A fitted model's guesses for possibly hypothetical materials (not simulated directly):

When the dicalcium cuprate (110) surface [Cmm2] (from the bulk band edges) is calculated with ML-r2SCAN+U, the E_vac − E_VBM is 3.7 eV.

When CsNiRuIr3Si2As2 [P-1] is calculated with ML-r2SCAN, the compression modulus is 62 GPa.